Estimates for ideal, clean interfaces

According to ML-estimated r2SCAN+rVV10, I4/mmm VNi3(001) on Pmc21 AlInN2(110) [wurtzite (10-10)] (remark: this method failed a lab check: work of separation) has a work of separation of 2.87 J/m².
According to ML-estimated r2SCAN+rVV10, LiAlGe (110) with a CuInTe2 (110) overlayer has a work of separation of 1.37 J/m².
At the ML-estimated r2SCAN+rVV10 level, MoSe2 (0001) with a CuS (0001) overlayer (remark: this method failed a lab check: work of separation) shows a work of separation of 0.54 J/m².
At the ML-estimated r2SCAN+rVV10 level, PbCl2 (001) with a Nb3Sn (111) overlayer (remark: this method failed a lab check: work of separation) shows a work of separation of 1.4 J/m².
According to ML-estimated r2SCAN+rVV10, the orthorhombic perovskite-structured CaZrO3 (001)/CuAu (101) interface (remark: this method failed a lab check: a work of adhesion's change between two substrates) has a work of separation of 1.02 J/m².
According to ML-estimated r2SCAN+rVV10, Ti9Se2 (100) with a MoP (10-10) overlayer has a work of separation of 4.28 J/m².
According to ML-estimated r2SCAN+rVV10, the rock salt-structured NaCl (001)/W (110) interface (remark: this method failed a lab check: a work of adhesion's change between two substrates) has a work of separation of 0.4 J/m².
According to ML-estimated r2SCAN+rVV10, TaRu (101) with a BaAg2 (011) overlayer has a work of separation of 2.07 J/m².
According to ML-estimated r2SCAN+rVV10, Nb3Si (100) with an Ag (110) overlayer has a work of separation of 2.52 J/m².
According to ML-estimated r2SCAN+rVV10, HfSiO4 (101) with a NdCd (100) overlayer (remark: this method failed a lab check: work of separation) has a work of separation of 2.07 J/m².
According to ML-estimated r2SCAN+rVV10, C2/m Ni3Sn4(001) on P4/mmm BaNb4O6(100) has a work of separation of 2.01 J/m².
At the ML-estimated r2SCAN+rVV10 level, KErTe2 (10-14) with a TmIn3 (110) overlayer (remark: this method failed a lab check: work of separation) shows a work of separation of 0.91 J/m².
According to ML-estimated r2SCAN+rVV10, Pd13Te3 (100) with a LaPd3 (100) overlayer has a work of separation of 3 J/m².
At the ML-estimated r2SCAN+rVV10 level, NdMg2 (111) with a Nb3Au (110) overlayer shows a work of separation of 2.97 J/m².
At the ML-estimated r2SCAN+rVV10 level, I4/mcm Pt3Ge(101) on P-3m1 HfS2(0001) (remark: this method failed a lab check: work of separation) shows a work of separation of 0.73 J/m².
According to ML-estimated r2SCAN+rVV10, Pmmn Cu3Al(100) on P63/mmc Ti(0001) has a work of separation of 3.95 J/m².
According to ML-estimated r2SCAN+rVV10, Pd3P2S8 (0001) with a cubic ZnS (111)A overlayer has a work of separation of 0.35 J/m².
At the ML-estimated r2SCAN+rVV10 level, Pbam Bi2Al4O9(010) on Fm-3m PbTe(110) shows a work of separation of 0.36 J/m².
According to ML-estimated r2SCAN+rVV10, InP (110) with a ZnSnP2 (110) overlayer has a work of separation of 1.73 J/m².
According to ML-estimated r2SCAN+rVV10, HfB2 (0001) with a TiN (100) overlayer has a work of separation of 3.18 J/m².
At the ML-estimated r2SCAN+rVV10 level, SrCN2 (01-12) with a tetragonal GeO2 (110) overlayer shows a work of separation of 1.06 J/m².
According to ML-estimated r2SCAN+rVV10, VIr3 (111) with a WSi2 (110) overlayer has a work of separation of 5.24 J/m².
According to ML-estimated r2SCAN+rVV10, Mg (0001) with a PtCoO2 (01-12) overlayer has a work of separation of 2.58 J/m².
According to ML-estimated r2SCAN+rVV10, R-3m RbLaSe2(0001) on Pmn21 Cu2HgSiSe4(010) has a work of separation of 0.24 J/m².